ML estimates for possibly hypothetical materials (not first-principles results)

ML-r²SCAN gives HoRh6GeSi3 (P-6m2) a formation energy of -0.97 eV/atom. ML-HSE06, on the structure from r2SCAN+U gives cubic Ra$_4$TiMn$_2$GeO$_{12}$ (Fm-3m, #225) an electronic permittivity of 6.02.